Surrogate-model predictions for real and hypothetical materials (not simulated directly)

oxygen in rhodium at 600 K | ML-r2SCAN | free energy of segregation to grain boundaries -1.18 eV
cadmium in aluminum at 900 K | ML-r2SCAN | free energy of segregation to grain boundaries -0.37 eV
sodium in tantalum at 700 K | ML-r2SCAN | free energy of segregation to grain boundaries -1.01 eV
rhenium in tantalum at 550 K | ML-r2SCAN | free energy of segregation to grain boundaries -0.15 eV
arsenic in aluminum at 900 K | ML-r2SCAN | free energy of segregation to grain boundaries -0.46 eV
nitrogen in titanium at 650 K | ML-r2SCAN | free energy of segregation to grain boundaries -0.06 eV
indium in titanium at 700 K | ML-r2SCAN | free energy of segregation to grain boundaries -0.23 eV
Mn in Al at 650 K | ML-r2SCAN | free energy of segregation to grain boundaries -0.09 eV
Ru in Ti at 450 K | ML-r2SCAN | free energy of segregation to grain boundaries -0.53 eV
selenium in aluminum at 650 K | ML-r2SCAN | free energy of segregation to grain boundaries -0.89 eV
antimony in copper at 400 K | ML-r2SCAN | free energy of segregation to grain boundaries -0.75 eV
thallium in tungsten at 450 K | ML-r2SCAN | free energy of segregation to grain boundaries -1.90 eV
oxygen in silver at 450 K | ML-r2SCAN | free energy of segregation to grain boundaries -0.40 eV
N in Ni at 400 K | ML-r2SCAN | free energy of segregation to grain boundaries -0.93 eV
Sc in Cu at 750 K | ML-r2SCAN | free energy of segregation to grain boundaries -0.79 eV
vanadium in rhodium at 600 K | ML-r2SCAN | free energy of segregation to grain boundaries -0.13 eV
hydrogen in platinum at 550 K | ML-r2SCAN | free energy of segregation to grain boundaries -0.14 eV
chromium in ruthenium at 550 K | ML-r2SCAN | free energy of segregation to grain boundaries -0.18 eV
Y in Ta at 600 K | ML-r2SCAN | free energy of segregation to grain boundaries -0.96 eV
mercury in tantalum at 500 K | ML-r2SCAN | free energy of segregation to grain boundaries -0.51 eV
indium in rhodium at 550 K | ML-r2SCAN | free energy of segregation to grain boundaries -0.54 eV
Na in Ag at 650 K | ML-r2SCAN | free energy of segregation to grain boundaries -0.25 eV
tin in gold at 850 K | ML-r2SCAN | free energy of segregation to grain boundaries -0.32 eV
gallium in copper at 650 K | ML-r2SCAN | free energy of segregation to grain boundaries -0.23 eV
osmium in nickel at 850 K | ML-r2SCAN | free energy of segregation to grain boundaries -0.15 eV
Nb in Ru at 500 K | ML-r2SCAN | free energy of segregation to grain boundaries -0.33 eV
gallium in copper at 550 K | ML-r2SCAN | free energy of segregation to grain boundaries -0.23 eV
gold in copper at 800 K | ML-r2SCAN | free energy of segregation to grain boundaries -0.32 eV
platinum in aluminum at 550 K | ML-r2SCAN | free energy of segregation to grain boundaries -0.57 eV
indium in silver at 400 K | ML-r2SCAN | free energy of segregation to grain boundaries -0.14 eV
Sc in Cu at 600 K | ML-r2SCAN | free energy of segregation to grain boundaries -0.82 eV
N in Cu at 800 K | ML-r2SCAN | free energy of segregation to grain boundaries -0.57 eV